formula & space group & functional & hole mass (in the ab plane) [m_e] \\
\hline
AgPb(CO$_3$)F & P$\bar{6}$m2 & ML-DFT (r2SCAN) & 3.0 \\
Rb$_2$TeCl$_4$ & I4/mmm & ML-r2SCAN+rVV10 & 6 \\
Cs₂PdI₄ & P4/mmm & ML-r2SCAN+rVV10 & 2.6 \\
K$_3$TiOF$_5$ & I4mm & ML-DFT (r2SCAN) & 12 \\
MgSr$_3$Ti$_4$O$_{12}$ & I4mm & ML-DFT (r2SCAN) & 1.6 \\
Cs$_2$BaMn$_2$O$_6$ & R$\bar{3}$m & ML-DFT (r2SCAN) & 4 \\
RbBiCd$_2$Cl$_8$ & R$\bar{3}$ & ML-r2SCAN+rVV10 & 5 \\
NaErO$_2$ & R$\bar{3}$m & ML-DFT (r2SCAN) & 1.9 \\
Cs$_3$K$_9$Pu$_8$O$_{28}$ & I4/mmm & ML-DFT (r2SCAN) & 4 \\
Rb$_2$ZnFeH$_6$ & P$\bar{3}$m1 & ML-DFT (r2SCAN) & 29 \\
CoCrMoO$_6$ & P4$_2$nm & ML-r2SCAN+U & 5 \\
SrGa$_4$Te$_7$ & P6$_3$ & ML-r2SCAN+rVV10 & 1.1 \\
InI2F & P63/mmc & ML-r2SCAN+rVV10 & 1.0 \\
Rb4TeS & P4/mmm & ML-r2SCAN+rVV10 & 6 \\
Fe$_3$O$_3$N & R$\bar{3}$m & ML-DFT (r2SCAN) & 2.1 \\
Cs$_2$K$_4$Mn$_2$Br$_5$Cl$_5$ & I4/mcm & ML-r2SCAN+U+rVV10 & 9 \\
Na$_3$Li$_2$Sc$_5$Te$_{10}$ & R$\bar{3}$m & ML-DFT (r2SCAN) & 0.3 \\
NaYS$_2$ & R$\bar{3}$m & ML-DFT (r2SCAN) & 0.9 \\
BaMnW2O8 & P-3 & ML-r2SCAN+U & 7 \\
Co$_{15}$Zr$_4$O$_{24}$ & P$\bar{3}$m1 & ML-r2SCAN+U & 8 \\
La$_2$SeBr$_4$ & P4$_2$/mnm & ML-DFT (r2SCAN) & 2.4 \\
Rb2CdTeS & P3m1 & ML-r2SCAN+rVV10 & 1.0 \\
K$_3$YAs$_6$Se$_{12}$ & P$\bar{3}$ & ML-r2SCAN+rVV10 & 1.8 \\
K$_2$TlZn$_2$F$_7$ & I4/mmm & ML-DFT (r2SCAN) & 1.2 \\